Machine-learning estimates, not calculations

According to surrogate r²SCAN+rVV10, trigonal Cs₂PtC₂(101̄0) grown on hexagonal perovskite Ba₅Nb₄O₁₅(0001) has a work of separation (WoS) of 0.5 J/m^2.

According to surrogate r²SCAN+rVV10, cubic TaN(100) grown on cubic ErSb(100) has a work of separation (WoS) of 1.6 J/m^2.

At the surrogate r²SCAN+rVV10 level, cubic K₂O(110) grown on tetragonal CuGaS₂(110) shows a work of separation (WoS) of 1.4 J/m^2.

At the surrogate r²SCAN+rVV10 level, orthorhombic Sr₃P₄(110) grown on cubic Ge(100) shows a work of separation (WoS) of 1.3 J/m^2.

At the surrogate r²SCAN+rVV10 level, trigonal HfTe₂(0001) grown on fluorite ThO₂(111) (remark: this method failed a lab check: work of separation) shows a work of separation (WoS) of 0.6 J/m^2.

According to surrogate r²SCAN+rVV10, TiSi₂(001) [Cmcm] grown on fcc Ag(100) has a work of separation (WoS) of 2.1 J/m^2.

According to surrogate r²SCAN+rVV10, I4/mmm Hf3Te2(001) on P-421m AgYTe2(001) (remark: this method failed a lab check: work of separation) has a work of separation (WoS) of 0.3 J/m^2.

At the surrogate r²SCAN+rVV10 level, the Na(110)–MgO(110) (rock salt type) interface (remark: this method failed a lab check: a work of adhesion's change between two substrates) shows an interfacial cleavage energy of 1.1 J/m^2.

According to surrogate r²SCAN+rVV10, La(111) on Sn-ended Zr2SnC(0001) (211 MAX structure) (remark: this method has passed no lab check, and failed one on pairs that react) has an interfacial cleavage energy of 2.7 J/m^2.

At the surrogate r²SCAN+rVV10 level, MAX-phase Ti₂AlN(0001) grown on cubic CoO(100) (remark: this method failed a lab check: work of separation) shows a work of separation (WoS) of 1.9 J/m^2.

According to surrogate r²SCAN+rVV10, pyrite-type RuTe₂(110) grown on SiC(110) [F4̄3m] has a work of separation (WoS) of 1.4 J/m^2.

According to surrogate r²SCAN+rVV10, tetragonal TiAl₃(001) grown on A15 Nb₃Te(110) has a work of separation (WoS) of 4 J/m^2.

According to surrogate r²SCAN+rVV10, cubic Ir(100) grown on cubic YIr₂(110) has a work of separation (WoS) of 4.7 J/m^2.

At the surrogate r²SCAN+rVV10 level, cubic PtSn₂(111) grown on TiO₂(101) [P4₂/mnm] (remark: this method failed a lab check: work of separation) shows a work of separation (WoS) of 0.7 J/m^2.

At the surrogate r²SCAN+rVV10 level, Fd-3m NdMg2(110) on Cmcm Ta3N5(001) (remark: this method failed a lab check: work of separation) shows a work of separation (WoS) of 2.6 J/m^2.

According to surrogate r²SCAN+rVV10, hexagonal Ta₂GaC(0001) grown on trigonal Ge₂As₂Te₅(0001) (remark: this method failed a lab check: work of separation) has a work of separation (WoS) of 2.1 J/m^2.